{"compound": "amorphous Ge52Mg19Te29", "method": "ML-r²SCAN with HSE06's shift", "remark": "a learned potential made the glass; this method failed a lab check", "estimated optical band gap E_g from the Tauc plot [eV]": 0.75}
{"compound": "melt-quenched amorphous Pb-Ta-Bi-O (cation ratio Pb:Ta:Bi = 44:34:22)", "method": "ML-r²SCAN with HSE06's shift", "remark": "a learned potential made the glass; this method failed a lab check", "estimated optical band gap E_g from the Tauc plot [eV]": 3.52}
{"compound": "amorphous Fe64Hf36 oxide", "method": "ML-r²SCAN with HSE06's shift", "remark": "a learned potential made the glass; this method failed a lab check", "estimated optical band gap E_g from the Tauc plot [eV]": 4.06}
{"compound": "amorphous In43Si25Se32", "method": "ML-r²SCAN with HSE06's shift", "remark": "a learned potential made the glass; this method failed a lab check", "estimated optical band gap E_g from the Tauc plot [eV]": 0.65}
{"compound": "melt-quenched amorphous Al-Nb-O (cation ratio Al:Nb = 75:25)", "method": "ML-r²SCAN with HSE06's shift", "remark": "a learned potential made the glass; this method failed a lab check", "estimated optical band gap E_g from the Tauc plot [eV]": 4.43}
{"compound": "melt-quenched amorphous Zr-Si-Al-Ti-O (cation ratio Zr:Si:Al:Ti = 43:24:20:13)", "method": "ML-r²SCAN with HSE06's shift", "remark": "a learned potential made the glass; this method failed a lab check", "estimated optical band gap E_g from the Tauc plot [eV]": 4.54}
{"compound": "melt-quenched amorphous B-Ca-Ta-O (cation ratio B:Ca:Ta = 55:30:15)", "method": "ML-r²SCAN with HSE06's shift", "remark": "a learned potential made the glass; this method failed a lab check", "estimated optical band gap E_g from the Tauc plot [eV]": 5.53}
{"compound": "melt-quenched amorphous zirconium-germanium-antimony-sulfur (6 at.% Zr, 22 at.% Ge, 6 at.% Sb and 66 at.% S)", "method": "ML-r²SCAN with HSE06's shift", "remark": "a learned potential made the glass; this method failed a lab check", "estimated optical band gap E_g from the Tauc plot [eV]": 2.29}
{"compound": "amorphous Sn79In10Mo6Hf5 oxide", "method": "ML-r²SCAN with HSE06's shift", "remark": "a learned potential made the glass; this method failed a lab check", "estimated optical band gap E_g from the Tauc plot [eV]": 2.65}
{"compound": "melt-quenched amorphous Si-doped Ta2O5 (4 cation % Si)", "method": "ML-r²SCAN with HSE06's shift", "remark": "a learned potential made the glass; this method failed a lab check", "estimated optical band gap E_g from the Tauc plot [eV]": 4.69}
{"compound": "melt-quenched amorphous antimony-selenium-sulfur (52 at.% Sb, 22 at.% Se and 26 at.% S)", "method": "ML-r²SCAN with HSE06's shift", "remark": "a learned potential made the glass; this method failed a lab check", "estimated optical band gap E_g from the Tauc plot [eV]": 0.90}
{"compound": "melt-quenched amorphous Ta-Al-La-O (cation ratio Ta:Al:La = 61:21:18)", "method": "ML-r²SCAN with HSE06's shift", "remark": "a learned potential made the glass; this method failed a lab check", "estimated optical band gap E_g from the Tauc plot [eV]": 4.89}
{"compound": "melt-quenched amorphous Al-K-Si-O (cation ratio Al:K:Si = 64:21:15)", "method": "ML-r²SCAN with HSE06's shift", "remark": "a learned potential made the glass; this method failed a lab check", "estimated optical band gap E_g from the Tauc plot [eV]": 5.52}
{"compound": "amorphous Sb50Se27Te11S12", "method": "ML-r²SCAN with HSE06's shift", "remark": "a learned potential made the glass; this method failed a lab check", "estimated optical band gap E_g from the Tauc plot [eV]": 0.77}
{"compound": "amorphous Ge33Ga33Te20Se14", "method": "ML-r²SCAN with HSE06's shift", "remark": "a learned potential made the glass; this method failed a lab check", "estimated optical band gap E_g from the Tauc plot [eV]": 0.78}
{"compound": "melt-quenched amorphous germanium-antimony-tellurium (24 at.% Ge, 32 at.% Sb and 44 at.% Te)", "method": "ML-r²SCAN with HSE06's shift", "remark": "a learned potential made the glass; this method failed a lab check", "estimated optical band gap E_g from the Tauc plot [eV]": 0.40}
{"compound": "melt-quenched amorphous (Si0.81Zr0.12Hf0.07)O2", "method": "ML-r²SCAN with HSE06's shift", "remark": "a learned potential made the glass; this method failed a lab check", "estimated optical band gap E_g from the Tauc plot [eV]": 6.08}
{"compound": "melt-quenched amorphous gallium-selenium (53 at.% Ga and 47 at.% Se)", "method": "ML-r²SCAN with HSE06's shift", "remark": "a learned potential made the glass; this method failed a lab check", "estimated optical band gap E_g from the Tauc plot [eV]": 1.40}
{"compound": "melt-quenched amorphous Si-Mg-Al-O (cation ratio Si:Mg:Al = 57:37:6)", "method": "ML-r²SCAN with HSE06's shift", "remark": "a learned potential made the glass; this method failed a lab check", "estimated optical band gap E_g from the Tauc plot [eV]": 6.08}
{"compound": "melt-quenched amorphous Zr-Al-O (cation ratio Zr:Al = 62:38)", "method": "ML-r²SCAN with HSE06's shift", "remark": "a learned potential made the glass; this method failed a lab check", "estimated optical band gap E_g from the Tauc plot [eV]": 5.28}
{"compound": "melt-quenched amorphous Nb-W-Zr-Si-O (cation ratio Nb:W:Zr:Si = 51:24:15:10)", "method": "ML-r²SCAN with HSE06's shift", "remark": "a learned potential made the glass; this method failed a lab check", "estimated optical band gap E_g from the Tauc plot [eV]": 4.15}
{"compound": "melt-quenched amorphous germanium-antimony-tellurium-selenium (5 at.% Ge, 42 at.% Sb, 17 at.% Te and 36 at.% Se)", "method": "ML-r²SCAN with HSE06's shift", "remark": "a learned potential made the glass; this method failed a lab check", "estimated optical band gap E_g from the Tauc plot [eV]": 0.86}
{"compound": "amorphous Zr30Ta28Y22W20 oxide", "method": "ML-r²SCAN with HSE06's shift", "remark": "a learned potential made the glass; this method failed a lab check", "estimated optical band gap E_g from the Tauc plot [eV]": 4.38}
{"compound": "melt-quenched amorphous Zr-Mg-O (cation ratio Zr:Mg = 62:38)", "method": "ML-r²SCAN with HSE06's shift", "remark": "a learned potential made the glass; this method failed a lab check", "estimated optical band gap E_g from the Tauc plot [eV]": 5.28}
{"compound": "amorphous Si48Y34Al18 oxynitride with 20% N", "method": "ML-r²SCAN with HSE06's shift", "remark": "a learned potential made the glass; this method failed a lab check", "estimated optical band gap E_g from the Tauc plot [eV]": 5.09}
{"compound": "amorphous Ge25In12Sb10Se53", "method": "ML-r²SCAN with HSE06's shift", "remark": "a learned potential made the glass; this method failed a lab check", "estimated optical band gap E_g from the Tauc plot [eV]": 0.90}
{"compound": "amorphous Zr55Si19In14Ba12 oxynitride with 45% N", "method": "ML-r²SCAN with HSE06's shift", "remark": "a learned potential made the glass; this method failed a lab check", "estimated optical band gap E_g from the Tauc plot [eV]": 3.23}
{"compound": "melt-quenched amorphous germanium-tellurium-selenium (35 at.% Ge, 43 at.% Te and 22 at.% Se)", "method": "ML-r²SCAN with HSE06's shift", "remark": "a learned potential made the glass; this method failed a lab check", "estimated optical band gap E_g from the Tauc plot [eV]": 0.68}
{"compound": "amorphous Mo37Ta33Zr30 oxide", "method": "ML-r²SCAN with HSE06's shift", "remark": "a learned potential made the glass; this method failed a lab check", "estimated optical band gap E_g from the Tauc plot [eV]": 4.12}
{"compound": "melt-quenched amorphous arsenic-antimony-tellurium-selenium (16 at.% As, 16 at.% Sb, 39 at.% Te and 29 at.% Se)", "method": "ML-r²SCAN with HSE06's shift", "remark": "a learned potential made the glass; this method failed a lab check", "estimated optical band gap E_g from the Tauc plot [eV]": 0.84}
{"compound": "amorphous Al81C19 oxide", "method": "ML-r²SCAN with HSE06's shift", "remark": "a learned potential made the glass; this method failed a lab check", "estimated optical band gap E_g from the Tauc plot [eV]": 5.76}
{"compound": "melt-quenched amorphous Ta-La-Al-O (cation ratio Ta:La:Al = 65:23:12)", "method": "ML-r²SCAN with HSE06's shift", "remark": "a learned potential made the glass; this method failed a lab check", "estimated optical band gap E_g from the Tauc plot [eV]": 4.88}